Estimates for ideal, clean interfaces

MnPt(110) [P4/mmm] on ZrGe2(010) [Cmcm] by estimated r2SCAN+rVV10 → work of interfacial separation 3.84 J m-2